Output of a DFT surrogate for known or invented materials (not first-principles results)

ML-DFT (r2SCAN) run on DyGa2Pt2 (I4/mmm, #139) finished: imaginary part of the dielectric constant at a wavelength of 633 nm = 10.3
ML-DFT (r2SCAN) run on Sc5Nb2P5Rh12 (Pm) finished: imaginary part of the dielectric constant at a wavelength of 633 nm = 24.8
ML-DFT (r2SCAN) run on GdScCo15Ir4Pd (P3m1) finished: imaginary part of the dielectric constant at a wavelength of 633 nm = 27.0
ML-DFT (r2SCAN) run on Hg6PtY (P4/mmm, #123) finished: imaginary part of the dielectric constant at a wavelength of 633 nm = 19.7
ML-DFT (r2SCAN) run on N10V2W7 (P4/mbm, #127) finished: imaginary part of the dielectric constant at a wavelength of 633 nm = 20.0
ML-DFT (r2SCAN) run on Ni2ScZr3 (Pmc21, #26) finished: imaginary part of the dielectric constant at a wavelength of 633 nm = 21.4
ML-DFT (r2SCAN) run on AlCMnRh2 (P4/mmm, #123) finished: imaginary part of the dielectric constant at a wavelength of 633 nm = 20.1
ML-DFT (r2SCAN) run on SrIrCu (Imma) finished: imaginary part of the dielectric constant at a wavelength of 633 nm = 21.1
ML-DFT (r2SCAN) run on Ga4P2YZn (R-3m, #166) finished: imaginary part of the dielectric constant at a wavelength of 633 nm = 23.5
ML-r²SCAN+rVV10 run on BaCaScAs (I41/amd) finished: imaginary part of the dielectric constant at a wavelength of 633 nm = 6.0
ML-DFT (r2SCAN) run on W2RuN (Pmn21) finished: imaginary part of the dielectric constant at a wavelength of 633 nm = 30.1
ML-DFT (r2SCAN) run on AuCaZn (Imm2, #44) finished: imaginary part of the dielectric constant at a wavelength of 633 nm = 16.8
ML-DFT (r2SCAN) run on CuLa4Mn3 (P4/mmm, #123) finished: imaginary part of the dielectric constant at a wavelength of 633 nm = 18.3
ML-DFT (r2SCAN) run on Y2IrZn (Amm2) finished: imaginary part of the dielectric constant at a wavelength of 633 nm = 16.3
ML-DFT (r2SCAN) run on Ga2SbTi6 (P-62m, #189) finished: imaginary part of the dielectric constant at a wavelength of 633 nm = 17.5
ML-DFT (r2SCAN) run on BCaPdRh2 (P4/mmm, #123) finished: imaginary part of the dielectric constant at a wavelength of 633 nm = 27.5